Estimates for ideal, clean interfaces

{"compound": "orthorhombic BaPd(010) with an orthorhombic Ag₃Sn(100) overlayer", "method": "estimated r2SCAN+rVV10", "work of separation [J/m²]": 1.2}
{"compound": "Cmcm ZrSi2(010) on Fm-3m Ag(100)", "method": "estimated r2SCAN+rVV10", "work of separation [J/m²]": 2.35}
{"compound": "I4/mcm Ta2Si(112) on Fm-3m Co2MnSi(111)", "method": "estimated r2SCAN+rVV10", "work of separation [J/m²]": 4.57}
{"compound": "I4/mmm NbPd3(101) on P-3m1 Sb2Te(0001)", "method": "estimated r2SCAN+rVV10", "work of separation [J/m²]": 2.96}
{"compound": "hexagonal zirconium monotelluride (101̄0) with a hexagonal magnesium diboride (101̄1) overlayer", "method": "estimated r2SCAN+rVV10", "work of separation [J/m²]": 0.71}
{"compound": "cubic silicon(100) with an orthorhombic lanthanum ferrite (100) overlayer", "method": "estimated r2SCAN+rVV10", "work of separation [J/m²]": 2.13}
{"compound": "iron(110)/yttrium fluoride (111) stack", "method": "estimated r2SCAN+rVV10", "remark": "this method failed a lab check: a work of adhesion's change between two substrates", "work of separation [J/m²]": 0.89}
{"compound": "trigonal Ba₅Nb₄O₁₅(0001) with a trigonal dititanium oxide (101̄0) overlayer", "method": "estimated r2SCAN+rVV10", "remark": "this method failed a lab check: work of separation", "work of separation [J/m²]": 2.28}
{"compound": "trigonal Mg₃Nb₆O₁₁(112̄0) with a cubic cesium hexafluorogermanate (110) overlayer", "method": "estimated r2SCAN+rVV10", "work of separation [J/m²]": 0.88}
{"compound": "potassium(110)/gallium nitride (112̄0) stack", "method": "estimated r2SCAN+rVV10", "remark": "this method failed its lab check", "work of separation [J/m²]": 0.81}
{"compound": "tetragonal zinc cyanamide (110) with an orthorhombic hafnium monosilicide (001) overlayer", "method": "estimated r2SCAN+rVV10", "remark": "this method failed a lab check: work of separation", "work of separation [J/m²]": 1.13}
{"compound": "tetragonal tin(110) with a cubic TbHg(100) overlayer", "method": "estimated r2SCAN+rVV10", "work of separation [J/m²]": 2.41}
{"compound": "C2/c LaNbO4(110) on Fm-3m ThO2(111)", "method": "estimated r2SCAN+rVV10", "work of separation [J/m²]": 0.95}
{"compound": "rhombohedral molybdenum disulfide (0001) with a cubic zirconium carbide (100) overlayer", "method": "estimated r2SCAN+rVV10", "remark": "this method failed a lab check: work of separation", "work of separation [J/m²]": 0.59}
{"compound": "tetragonal calcium chromate (100) with a hexagonal lithium phosphide (0001) overlayer", "method": "estimated r2SCAN+rVV10", "work of separation [J/m²]": 0.76}
{"compound": "orthorhombic germanium monosulfide (100) with a monoclinic niobium pentoxide (100) overlayer", "method": "estimated r2SCAN+rVV10", "work of separation [J/m²]": 0.37}